Machine-learning estimates, not calculations

We ran surrogate r²SCAN+rVV10 on the Pt<sub>2</sub>Si(112)/InGaSb<sub>2</sub>(100) [zincblende (110)] interface (remark: this method failed a lab check: work of separation) and found that its interfacial work of separation is 1.6 J/m^2.
We ran surrogate r²SCAN+rVV10 on Fm-3m Cu(110) on Fm-3m LaMg3(110) and found that its interfacial work of separation is 2.45 J/m^2.
We ran surrogate r²SCAN+rVV10 on the Ta<sub>3</sub>Al<sub>2</sub>C(100)/TlAlF<sub>4</sub>(001) interface (remark: this method failed a lab check: work of separation) and found that its interfacial work of separation is 1.01 J/m^2.
We ran surrogate r²SCAN+rVV10 on the cubic SrZrO<sub>3</sub>(110)/ZrS<sub>3</sub>(001) interface and found that its interfacial work of separation is 0.42 J/m^2.